a β-In0.5Al0.5GaO3/β-In0.5Al1.5O3 heterostructure, strained to β-Al0.75Ga1.25O3 (001) was studied in an ML model of a dielectric-dependent hybrid + spin-orbit coupling (remark: this method failed a lab check), where its valence band offset of β-Al0.5In0.5GaO3 with respect to β-Al1.5In0.5O3 equals 0.50 eV.
CaSn0.25Ti0.75O3/SrHf0.25Ti0.75O3 on PbHf0.25Ti0.75O3(001) was studied in an ML model of a dielectric-dependent hybrid + spin-orbit coupling (remark: this method failed a lab check), where its valence band offset of CaSn0.25Ti0.75O3 with respect to SrHf0.25Ti0.75O3 equals -0.18 eV.
Within an ML model of a dielectric-dependent hybrid + spin-orbit coupling, a β-Ga2O3/β-AlGa0.75In0.25O3 heterostructure, strained to β-Al0.5Ga1.5O3 (−201) (remark: this method failed a lab check) is found to have a valence band offset of β-Ga2O3 with respect to β-AlIn0.25Ga0.75O3 of 0.02 eV.
Within an ML model of a dielectric-dependent hybrid + spin-orbit coupling, a LaAlO3/LaLu0.25Al0.75O3 heterostructure, strained to La0.5Bi0.5AlO3 (001) (remark: this method failed a lab check) is found to have a valence band offset of LaAlO3 with respect to LaAl0.75Lu0.25O3 of -0.28 eV.
a β-Al1.25In0.25Ga0.5O3/β-Ga1.25Al0.75O3 heterostructure, strained to β-In0.25Ga1.75O3 (010) was studied in an ML model of a dielectric-dependent hybrid + spin-orbit coupling (remark: this method failed a lab check), where its valence band offset of β-Al1.25In0.25Ga0.5O3 with respect to β-Al0.75Ga1.25O3 equals -0.17 eV.
Within an ML model of a dielectric-dependent hybrid + spin-orbit coupling, a β-Al1.25In0.25Ga0.5O3/β-Ga0.75Al1.25O3 heterostructure, strained to β-AlGaO3 (001) (remark: this method failed a lab check) is found to have a valence band offset of β-Al1.25In0.25Ga0.5O3 with respect to β-Al1.25Ga0.75O3 of 0.05 eV.
NaSbO3/PbHf0.25Ti0.75O3 on BaZr0.25Ge0.75O3(001) was studied in an ML model of a dielectric-dependent hybrid + spin-orbit coupling (remark: this method failed a lab check), where its valence band offset of NaSbO3 with respect to PbHf0.25Ti0.75O3 equals -1.68 eV.
Within an ML model of a dielectric-dependent hybrid + spin-orbit coupling, a PbSn0.25Hf0.75O3/KNbO3 heterostructure, strained to AgSbO3 (001) (remark: this method failed a lab check) is found to have a valence band offset of PbHf0.75Sn0.25O3 with respect to KNbO3 of 0.89 eV.
a LaLuO3/PbTiO3 heterostructure, strained to PbSnO3 (001) was studied in an ML model of a dielectric-dependent hybrid + spin-orbit coupling (remark: this method failed a lab check), where its valence band offset of LaLuO3 with respect to PbTiO3 equals -0.70 eV.
Within an ML model of a dielectric-dependent hybrid + spin-orbit coupling, a BaSnO3/KNb0.5Ta0.5O3 heterostructure, strained to PbTiO3 (001) (remark: this method failed a lab check) is found to have a valence band offset of BaSnO3 with respect to KTa0.5Nb0.5O3 of -0.38 eV.
a Pb0.5Ba0.5TiO3/SrSn0.75Hf0.25O3 heterostructure, strained to Ca0.5Pb0.5HfO3 (001) was studied in an ML model of a dielectric-dependent hybrid + spin-orbit coupling (remark: this method failed a lab check), where its valence band offset of Ba0.5Pb0.5TiO3 with respect to SrHf0.25Sn0.75O3 equals 1.45 eV.
a Ba0.5Sr0.5Sn0.5Ti0.5O3/KTaO3 heterostructure, strained to LaLuO3 (001) was studied in an ML model of a dielectric-dependent hybrid + spin-orbit coupling (remark: this method failed a lab check), where its valence band offset of Ba0.5Sr0.5Sn0.5Ti0.5O3 with respect to KTaO3 equals -0.18 eV.